Predictions of a model fitted to DFT (not simulated directly):

1. monoclinic In₂F₃ [P2₁/c, no. 14], at 300 K: ML-r2SCAN meta-GGA isotopically pure lattice thermal conductivity 0.78 W/m·K